Machine-learning estimates, not calculations

crystal	theory	remark	interface separation energy [J m-2]
orthorhombic SrSnO3(010) deposited on PbFCl-type LaSF(001)	surrogate r²SCAN+rVV10	-	1.59
hexagonal Ta2AlC(0001) deposited on cubic Cs2GeF6(111)	surrogate r²SCAN+rVV10	this method failed a lab check: work of separation	0.46